Surrogate-model predictions

| Compound | Method | Remark | Result |
|---|---|---|---|
| Tl(0001) on top of B-ended VB2(0001) | ML-r2SCAN+rVV10 | this method has passed no lab check, and failed one on pairs that react | work of separation (WoS) 1.6 J/m2 |
| PbBr2(001) [Pnma] on a RbHoSe2(10-14) [R-3m] substrate | ML-r2SCAN+rVV10 | - | work of interfacial separation 0.4 J/m2 |
| Ga(001) [Cmce] on an Y2BiO2(001) [I4/mmm] substrate | ML-r2SCAN+rVV10 | - | work of interfacial separation 2.3 J/m2 |
| AuZn(110) [Pm-3m] on an YP(100) [Fm-3m] substrate | ML-r2SCAN+rVV10 | - | work of interfacial separation 1.3 J/m2 |
| Pd4S(100) [P-42_1c] on a Sb(0001) [R-3m] substrate | ML-r2SCAN+rVV10 | - | work of interfacial separation 2 J/m2 |
| Nb3Sn(110) [Pm-3n] on an IrO2(110) [P4_2/mnm] substrate | ML-r2SCAN+rVV10 | - | work of interfacial separation 5.1 J/m2 |
| CoPt(100) [P4/mmm] on a Mo2GaC(0001) [P6_3/mmc] substrate | ML-r2SCAN+rVV10 | - | work of interfacial separation 5.3 J/m2 |
| VN(100) [Fm-3m] on a TlBr(100) [Pm-3m] substrate | ML-r2SCAN+rVV10 | this method failed a lab check: work of separation | work of interfacial separation 0.4 J/m2 |
| Pm-3n V3Sb(111) on Pm-3m LaPb3(111) | ML-r2SCAN+rVV10 | - | work of interfacial separation 2.4 J/m2 |
| CuPd(110) on top of KBr(001) | ML-r2SCAN+rVV10 | this method failed a lab check: a work of adhesion's change between two substrates | work of separation (WoS) 0.6 J/m2 |
| LaN(100) [Fm-3m] on a Ba3SiO5(001) [I4/mcm] substrate | ML-r2SCAN+rVV10 | - | work of interfacial separation 0.7 J/m2 |
| Ni3C(10-14) [R-3c] on a Rb2Se(110) [Fm-3m] substrate | ML-r2SCAN+rVV10 | this method failed a lab check: work of separation | work of interfacial separation 1.1 J/m2 |